Surrogate-model predictions.

Crystal & Symmetry & System & Theory & Remark & Result \\
\hline
Cr$_{3}$C$_{2}$(001)/RuAl$_{2}$(111) Schottky contact & - & - & ML-r2SCAN+rVV10 with HSE06 band edges & this method failed a lab check & electron Schottky barrier 0.79 eV \\
ordered Ba$_{1.5}$Ca$_{0.5}$Ag & C2/m & neutral $\mathrm{V_{Ca}}$ defect, Ca-rich & ML-r2SCAN & - & ΔE$_{f}$ 0.91 eV \\
amorphous aluminum boron oxynitride (B/(Al+B) = 0.45, N/(N+O) = 0.16) & - & - & ML-r2SCAN & a learned potential made the glass & total dielectric constant (electronic + ionic) 6.74 \\
zinc indium selenide & I$\bar{4}$2m & - & ML-HSE06 & - & predicted energy gap 1.78 eV \\
TiNi$_{3}$Ag$_{3}$Se$_{12}$ & P2$_{1}$/m & - & ML-PBEsol+SOC & - & intrinsic resistivity at 300 K 136 μΩ·cm \\
PtGa2 & Immm & (010) surface & ML-r2SCAN+rVV10 & - & vacuum work function 4.69 eV \\
ordered Cs$_{0.5}$Rb$_{0.5}$GdO$_{2}$ & P$\bar{6}$m2 & (10$\bar{1}$0) surface plane & ML-r2SCAN & - & surface energy 0.60 J m-2 \\
crystalline Ru$_{3}$Al gate electrode on a-Al$_{2}$O$_{3}$, with 4.5 interfacial O atoms per nm² & - & - & ML-r2SCAN & a learned potential made the glass; this method failed a lab check & effective metal work function 5.05 eV \\
beryllium hydride & P4$_{2}$/mnm & (101) surface plane, from the bulk band edges & ML-HSE06 & - & valence band maximum below the vacuum level 7.60 eV \\
Ba2ZnWO6 & I4/m & - & ML-r2SCAN & without LO-TO splitting & highest phonon wavenumber at q = 0 (without LO–TO splitting) 817 cm-1 \\
SrTiO$_{3}$(100)/Ir$_{3}$Si(101) junction & - & - & ML-r2SCAN+rVV10 & this method failed a lab check & work of separation W$_{sep}$ 1.94 J m-2 \\
CuAu(101) coating on LaScO$_{3}$(100) & - & - & ML-r2SCAN+rVV10 with HSE06 band edges & - & electron Schottky barrier 2.77 eV \\
Ta11FeSi24 & C2 & (010) surface & ML-r2SCAN & - & surface energy 2.26 J m-2 \\
SrZr2CN2 & P-3m1 & - & ML-PBEsol & - & predicted energy gap 0.00 eV \\
H$_{6}$SiC$_{3}$ONF$_{5}$ & Pnma & - & ML-r2SCAN & - & hole effective mass m$_{p}$* 8.4 mₑ \\
1T-TaSe$_{2}$/single-layer BiOBr & - & - & ML-r2SCAN+rVV10 with HSE06 band edges & this method failed a lab check & electron Schottky barrier 0.17 eV \\
Pb$_{3}$CrO$_{6}$ & P2$_{1}$/m & (10$\bar{2}$) surface plane & an ML model of the study of adsorption in HSE06 (starting from r2SCAN's structures) & - & H$_{2}$O adsorption energy (HSE06) -0.43 eV \\
Pt$_{2}$Si$_{3}$(10$\bar{1}$0)/NiSi(001) junction, coincidence cell 2 & - & - & ML-r2SCAN+rVV10 & this method failed a lab check & work of separation W$_{sep}$ 2.58 J m-2 \\
SbAgTe & P213 & (100) surface & an ML model of the study of adsorption in HSE06+D4 (starting from r2SCAN's structures) & - & HSE06-D4 adsorption energy of NH$_{3}$ -0.67 eV \\
amorphous Mo72Mg28 oxynitride with 50% N & - & - & ML-r2SCAN with HSE06's shift & a learned potential made the glass; this method failed a lab check & predicted Tauc band gap 2.99 eV \\
Au(100)/single-layer Bi$_{2}$Se$_{3}$ & - & - & ML-r2SCAN+rVV10 with HSE06 band edges & this method failed a lab check & electron Schottky barrier -0.71 eV \\
ScGeO$_{3}$ & C2/m & - & ML-r2SCAN & - & predicted energy gap 3.66 eV \\
BaCe$_{2}$RuO$_{7}$ & R3m & - & ML-r2SCAN & - & electron band mass 17.5 mₑ \\
C2/m Ga2O3(100) on I4/mmm Sr2ZnN2(001) & - & - & ML-r2SCAN+rVV10 with HSE06 band edges & - & VBO (Ga$_{2}$O$_{3}$ relative to Sr$_{2}$ZnN$_{2}$) -3.57 eV \\